Surrogate-model predictions

wurtzite AlN, Ti_Al substitutional defect next to an extra H atom between lattice sites by ML-estimated HSE06 => complex binding energy with E_F at the valence band's top -0.44 eV